Compound  Symmetry  System  Theory  Remark  Result
MoSiP₃O₁₁  R3̄c  -  ML-r²SCAN+U  without LO-TO splitting  ω_max(Γ) 1321 cm-1
YLaO₂Se  P4mm  -  ML-HSE06  -  estimated E_g 3.75 eV
fluorite-type ThO₂(111)–Pb(111) interface  -  -  ML-r²SCAN+rVV10 with HSE06 band edges  -  barrier height Φ_Bn 2.51 eV
amorphous Si52Y21Mg14Sc13 oxide  -  -  ML-r2SCAN  a learned potential made the glass  energy of formation -3.22 eV atom⁻¹
Zn₅Re₄  P4/mcc  -  ML-r2SCAN  -  E_form 0.10 eV atom⁻¹
CoGeSi₂As₃  Cmcm  -  ML-HSE06  -  estimated E_g 0.38 eV
AlP(110) on a Gd₂O₃(110) substrate  -  -  ML-r²SCAN+rVV10  this method failed a lab check  interface separation energy 1.99 J/m2
sinoite (Si₂N₂O)  -  P on the Si site (P_{Si})  ML-HSE06  further charges may be stable  (+/0) CTL above the VBM 4.94 eV